These calculated values have been blurred a little, so none is exact

monoclinic HfO2 (No. 14), Ca_Hf-Ba_Hf associate
functional: approximate HSE
remark: the host may rearrange around Ba_Hf–Ca_Hf(0); the host may rearrange around Ba_Hf–Ca_Hf(-2)
(0/2-) defect level above the top of the valence band: 1.75 eV